SrSm3Nd3HfO12 (P1) by ML-HSE (remark: 4f levels left out) => predicted band gap 5.81 eV
Ba4PtS6 (C2, No. 5) by ML-HSE => predicted band gap 2.08 eV